Estimates, from a fitted model

ML-estimated highest Raman-active frequency [cm⁻¹]:
Ag₃InS₃ = 322
Sn₈MoI₁₂O₅ = 531
K₂PdI₄ = 209
V₁₂Te₃Si₃Bi₂S₂₄ = 545
YFe₂BrO₄ = 678
Rb2NaScBr6 = 243
Li₆ZrN₂O₁₀ = 1180
Ag3TeS3Cl = 372